Surrogate-model predictions

Calculations on Fm-3m YSb(100) on Fm-3m NbC(100) with ML-r²SCAN+rVV10 yield an interfacial work of separation of 1 J/m^2. With ML-r²SCAN+rVV10, we obtain for cubic Sc3InN(100) on a cubic HfN(100) substrate an interfacial work of separation of 3.8 J/m^2. Calculations on cubic Au(111) on an orthorhombic ThS2(100) substrate with ML-r²SCAN+rVV10 (remark: this method failed a lab check: work of separation) yield an interfacial work of separation of 0.7 J/m^2. Calculations on the NiAl(110)/ZnAl2O4(001) interface with ML-r²SCAN+rVV10 (remark: this method failed a lab check: a work of adhesion's change between two substrates) yield an interfacial work of separation of 1.1 J/m^2. With ML-r²SCAN+rVV10, we obtain for Pm-3m TiIr3(110) on Pna21 CdP2(100) (remark: this method failed a lab check: work of separation) an interfacial work of separation of 2.8 J/m^2. Calculations on cubic RbCl(100) on a cubic GaN(100) substrate with ML-r²SCAN+rVV10 yield an interfacial work of separation of 1 J/m^2. With ML-r²SCAN+rVV10, we obtain for Pnma NiGe(101) on P63/mmc V2GaC(10-10) an interfacial work of separation of 2.2 J/m^2. With ML-r²SCAN+rVV10, we obtain for orthorhombic Pb3O4(100) on a trigonal Ho2O2Se(0001) substrate an interfacial work of separation of 0.8 J/m^2.